Surrogate-model predictions

When a defect pair of silver substituting for aluminum and the chromium interstitial (Ag_Al–Crᵢ) in alpha-aluminum oxide is calculated with ML-estimated HSE06 (remark: shallow levels aren't counted), the transition level above valence band (+1/0) is 2.4 eV.
When a defect pair of phosphorus substituting for oxygen and tungsten substituting for hafnium (PO–WHf) in baddeleyite-type hafnia is calculated with estimated HSE06 (remark: shallow levels aren't counted), the transition level above valence band (+1/0) is 3.37 eV.
We ran ML-predicted HSE06 on a complex of B-site Zr and B-site Zn in h-boron nitride in P6_3/mmc (remark: shallow levels aren't counted) and found that its transition level above valence band (+1/0) is 0.93 eV.
When Al on Si's site next to Sb on Si's site in alpha-quartz SiO2 in P3221 is calculated with ML-HSE06 (remark: shallow levels aren't counted), the transition level above valence band (+1/0) is 0.49 eV.
We ran ML-estimated HSE06 on a defect pair of phosphorus substituting for oxygen and titanium substituting for zirconium (PO–TiZr) in ordered Hf₀.₅Zr₀.₅O₂ in Pc, no. 7 (compositionally ordered alloy) (remark: shallow levels aren't counted) and found that its transition level above valence band (-2/-3) is 5.34 eV.
We ran surrogate HSE06 on interstitial H next to interstitial Mn in diamond cubic Si in Fd-3m (remark: shallow levels aren't counted) and found that its transition level above valence band (+1/0) is 0.67 eV.
When a defect pair of beryllium substituting for silicon and phosphorus substituting for silicon (BeSi–PSi) in 3C-silicon carbide is calculated with ML-HSE06 (remark: shallow levels aren't counted), the transition level above valence band (0/-1) is 0.82 eV.
We ran estimated HSE06 on a defect pair of arsenic substituting for oxygen and lanthanum substituting for zirconium (AsO–LaZr) in monoclinic zirconium dioxide in P2₁/c, no. 14 (remark: shallow levels aren't counted) and found that its transition level above valence band (0/-2) is 2.82 eV.